Estimated by a model fitted to DFT

We ran ML-r²SCAN+rVV10 on P63/mmc MoS2(0001) on P3121 AlAsO4(0001) and found that its ideal work of separation is 0.34 J m⁻².
We ran ML-r²SCAN+rVV10 on Pm-3m CoAl (100)/P63/mmc Ti3Al (0001) and found that its ideal work of separation is 5.73 J m⁻².
When Cmc21 WP2 (010)/Cmcm V2B3 (010) is calculated with ML-r²SCAN+rVV10, the ideal work of separation is 3.36 J m⁻².
We ran ML-r²SCAN+rVV10 on Pnma BaH2 (001)/Fd-3m Ge (100) and found that its ideal work of separation is 1.3 J m⁻².
When Fm-3m ZrN (100)/Pm-3m NbIr3 (110) is calculated with ML-r²SCAN+rVV10, the ideal work of separation is 3.54 J m⁻².
We ran ML-r²SCAN+rVV10 on Fd-3m MgAl2O4 (110)/P63/mmc CaIn2P2 (10-10) and found that its ideal work of separation is 0.69 J m⁻².
We ran ML-r²SCAN+rVV10 on Pm-3m SrMg (110)/Fm-3m Xe (110) (remark: this method failed a lab check: work of separation) and found that its ideal work of separation is 0.15 J m⁻².
We ran ML-r²SCAN+rVV10 on P6/mmm TaB2 (0001)/Pnma Pd3B (001) and found that its ideal work of separation is 4.38 J m⁻².
When Im-3m Fe (110)/Fm-3m Co2MnGe (100) is calculated with ML-r²SCAN+rVV10, the ideal work of separation is 5.09 J m⁻².
When Cmcm YGe3(010) on P42/n Zr3Ge(100) is calculated with ML-r²SCAN+rVV10, the ideal work of separation is 3.6 J m⁻².
We ran ML-r²SCAN+rVV10 on I4/mmm Ca4As2O (001)/Pnma BaH2 (011) and found that its ideal work of separation is 0.76 J m⁻².
When Fm-3m SrF2 (110)/I4/mcm BaTe2 (112) is calculated with ML-r²SCAN+rVV10, the ideal work of separation is 0.54 J m⁻².